Neural-network predictions

According to ML-r²SCAN+rVV10 and r²SCAN, Ca2 F6 Zn1 (P-31m) has an IR intensity summed over all modes of 2319 km/mol.